A fitted model's guesses for materials that may not exist.

At the ML-r2SCAN meta-GGA level, ordered Ba0.5Sr0.5Ag2SiS4 (P222, no. 16) shows a high-frequency relative permittivity of 5.73. At the ML-r2SCAN meta-GGA level, RbNaPdP2 (rubidium sodium palladium phosphide) (Cmcm, no. 63) shows a hole eff. mass of 0.59 mₑ.